Approximate values from a learned model for real and hypothetical materials

- Er2W3Ge4 (Cmce): ML-r²SCAN volume 17.6 Å³/atom